These notes report only estimates from a machine-learned model of what the named methods would give, not calculations or measurements. Some random noise has been added.

Estimated work of separation after relaxation for the Rh(111)/LiNbO3(11-20) (lithium niobate structure) stack with 8.2e14 atoms/cm² of N between the layers (remark: not checked against measurements) (ML-estimated r2SCAN): about 0.1 J/m2.
Going by ML-estimated HSE06, the full dissociation energy (cost of separating the cluster into a vacancy and individual dopants, all neutral) for the vacancy-centred Si2Zn2V cluster in Ge (Fd-3m) should be about 1.46 eV.
Density functional theory with ML-estimated HSE06 puts the binding energy (cost of moving the two defects far apart, all species neutral) for a single Ru atom replacing Si and a vacancy on the Si sublattice on neighbouring sites in 4H-SiC at about 1.8 eV.
For the work of separation after relaxation for ZrO2(001) (tetragonal zirconia structure) covered first with Cl impurities at 2.1e14 cm⁻² and then with Y(0001) (remark: this method failed a lab check: a work of adhesion's change between two substrates), the ML-estimated r2SCAN+rVV10 value is 2.00 J/m2.
Using ML-estimated r2SCAN, we find that the segregation energy (final minus initial energy as the dopant leaves the semiconductor interior for the best interface site) for the amorphous Si0.6Ca0.4O1.16N0.29/SiGe(001) interface with the Te-on-Si substitution (remark: an idealized interface; a learned potential made the glass) is -0.95 eV.
